According to ML-r2SCAN+rVV10, a (010)-oriented monoclinic Sr11Sb4Te5 surface (Cc) (from the bulk band edges) has an ionization potential of 3.90 eV.

According to ML-r2SCAN+rVV10, a stack of two InSiS3 monolayers (remark: this method failed a lab check) has a work of separation of 0.242 J/m².

At the ML model of a learned potential level, glassy Si0.87Ta0.13O1.502N0.375 shows a density of 3.13 g/cc.

According to ML-r2SCAN+rVV10, Nb(110) on ζ-Fe2N-type W2C(111) (remark: this method failed a lab check) has a work of separation of 4.40 J/m².

At the ML-DD-RSH-CAM level, S vacancy in Ag2GeSe2S (Cmc21) (remark: further charges may be stable) shows an acceptor ionization energy (0/1−) of 0.97 eV.

At the ML-r2SCAN+U and HSE06 level, orthorhombic NaCu3Ti2O6 (sodium copper titanium oxide) (Fmmm) shows an ε(0) of 19.6.

According to ML-DFT (r2SCAN), the ScRu/β-Ga2O3(001) metal-semiconductor junction has a γ_int of -2.19 J/m².

According to ML-hybrid DFT (HSE06), trigonal Li2YInSe4 (lithium yttrium indium selenide) (P3) has an estimated E_gap of 2.62 eV.

According to ML-DFT (r2SCAN), cubic Ti-Co-Ir-Mg compound TiCoIrMg (F-43m) has an incompressibility of 160 GPa.

According to ML-hybrid DFT (HSE06), orthorhombic GdYO3 (gadolinium yttrium oxide) (Imma) has an electronic part of the relative permittivity (ε_el) of 3.84.

At the ML model of the study of a defect (r2SCAN+rVV10, against HSE06's band edges) level, H in an interstitial position (H_i) in monoclinic Cs2SeS (P21/c) (remark: further charges may be stable) shows an E_f(defect) at E_F = (E_V + E_C)/2 for the most favorable chemical potentials of 0.83 eV.

According to ML-DFT (r2SCAN), the In–Ni antisite pair in tetragonal Ni-Y-In compound Ni2Y5In9 (P4/nmm) (charge: 0) has a formation energy of a close antisite pair of 1.52 eV.

At the ML-DFT (r2SCAN) level, orthorhombic ScAlSiO5 (Pna21) shows a ΔE_f of -3.34 eV atom⁻¹.

At the ML-DFT (r2SCAN) level, rhombohedral Zn2GaNbO6 (zinc gallium niobium oxide) (R-3m) shows a m_e* of 0.72 m₀.

According to ML-r2SCAN+rVV10 with HSE06 band edges, C2221 Y3TaO7(010) on Fm-3m BaS(100) has a VBM of Y3TaO7 relative to BaS of -1.16 eV.

At the ML-r2SCAN+rVV10 with HSE06 band edges level, rhombohedral In6WO12(0001) deposited on monoclinic PbTi3O7(001) shows a VBM of In6WO12 relative to PbTi3O7 of -1.31 eV.